AlYN in F-43m, No. 216 was studied in ML-r²SCAN+D4, where its B0 equals 114 GPa.

Ba2InSe4 in P-1 was studied in ML-r²SCAN+rVV10, where its effective mass of a hole (m*h) equals 2.22 m₀.

V2Rb3Br9 in P63/mmc, No. 194 was studied in ML-r²SCAN+U+rVV10 and HSE06, where its high-frequency dielectric constant ε∞ equals 3.38.

Bi5Ag3Al2Cs6 in C2, No. 5 (temperature: 300) was studied in ML-r²SCAN+rVV10, where its directionally averaged lattice thermal conductivity κl at 300 K for a monoisotopic composition (Peierls–Boltzmann equation, r2SCAN) equals 0.259 W m⁻¹ K⁻¹.